These calculated values have been blurred a little, so none is exact.

Going by approximate HSE, the binding energy E_b (positive means attraction) for neutral pair from neutral constituents for the F-B pair (F_i–B_Si) in 4H-SiC (P6_3mc, no. 186) (remark: B_Si–F_i can rearrange into a lower defect) should be 3.40 eV.
Note that the approximate HSE binding energy E_b (positive means attraction) for neutral pair from neutral constituents for Al on Si's site next to P on Si's site in 3C-SiC (F-43m) (remark: Al_Si(0) may not be converged) is about 2.15 eV.
Our approximate HSE estimate of the binding energy E_b (positive means attraction) for neutral pair from neutral constituents for Ga on Ge's site next to Ga on Ge's site in diamond-cubic Ge (Fd-3m) (remark: Ga_Ge–Ga_Ge(0) may not be converged) is about -0.36 eV.
For reference, the approximate HSE binding energy E_b (positive means attraction) for neutral pair from neutral constituents for the F-F pair (FO–FO) in anatase TiO2 is about 0.0 eV.
The approximate HSE data give the binding energy E_b (positive means attraction) for neutral pair from neutral constituents for F on O's site next to N on O's site in alpha-quartz SiO2 (P3221) (remark: F_O–N_O(0) has rearranged away from the named sites; the host may rearrange around F_O(0)) as about 5.61 eV.
Approximate HSE binding energy E_b (positive means attraction) for neutral pair from neutral constituents for the Al-Al pair (AlZn–AlZn) in sphalerite ZnTe: 0.88 eV.
In this work, the binding energy E_b (positive means attraction) for neutral pair from neutral constituents for Sr on Hf's site next to interstitial H in HfO2 (Pca21) at the approximate HSE level is about 4.4 eV.
The short answer is that the approximate HSE binding energy E_b (positive means attraction) for neutral pair from neutral constituents for the B-B pair (BSi–BSi) in 4H-SiC is 0.71 eV.
With approximate HSE, the binding energy E_b (positive means attraction) for neutral pair from neutral constituents for Si on Sb's site next to Si on Sb's site in zinc-blende GaSb (F-43m) is -0.39 eV.
Q: What is the approximate HSE binding energy E_b (positive means attraction) for neutral pair from neutral constituents for the Na-Mg pair (NaZn–MgZn) in wurtzite ZnO (P6_3mc, no. 186) (remark: a level of Mg_Zn–Na_Zn(0) may be missing; a level of Na_Zn may be missing)? A: 0.15 eV.
This section concerns Ga on Al's site next to a vacancy of O in α-Al2O3 (R-3c), whose binding energy E_b (positive means attraction) for neutral pair from neutral constituents in approximate HSE is about 1.53 eV.
Using approximate HSE, we find that the binding energy E_b (positive means attraction) for neutral pair from neutral constituents for the N-F pair (NO–FO) in tetragonal GeO2 is about 2.02 eV.
In approximate HSE, the binding energy E_b (positive means attraction) for neutral pair from neutral constituents associated with B on Ga's site next to interstitial Be in wurtzite GaN (P63mc) is about 1.55 eV.
Approximate HSE predicts the binding energy E_b (positive means attraction) for neutral pair from neutral constituents for Te on As's site next to Zn on Ga's site in CuAu-I ordered InGaAs2 (P-4m2, an ordered alloy) to be 1.00 eV.
Note that the approximate HSE binding energy E_b (positive means attraction) for neutral pair from neutral constituents for the N-S pair (N_i–S_C) in 4H-SiC (P6_3mc, no. 186) (remark: N_i can rearrange into a lower defect) is 1.5 eV.
